# A fitted model's guesses for real and hypothetical materials

compound; space group; method; estimated band gap [eV]
Y2Si4O11; P2/c; ML-hybrid DFT (HSE06); 6.81
BaHg2O2Cl2; C2/m; ML-hybrid DFT (HSE06); 3.41
Ca3Ni2Ge4; C2/m; ML-hybrid DFT (HSE06); 0.00
melilite-type Ca2MgGe2O7; -; ML-GW (G0W0@r²SCAN); 6.65
TiVTe2 (titanium vanadium telluride); P-3m1; ML-hybrid DFT (HSE06); 0.26
Gd10Lu3Bi3O24 (gadolinium lutetium bismuth oxide); R3; ML-hybrid DFT (HSE06); 4.01
Sr2VBi3O4F10; Cc; ML-hybrid DFT (HSE06); 4.21
AgNa2SnO2; I4mm; ML-hybrid DFT (HSE06); 0.00
intermetallic NaAuBi; P63/mmc; ML-hybrid DFT (HSE06); 0.00
Si3Te14; P3; ML-HSE06+D3; 1.20
P2O5; C2/m; ML-hybrid DFT (HSE06); 7.15
Na3SbS3; P4/nbm; ML-DD-RSH-CAM with spin-orbit coupling; 3.37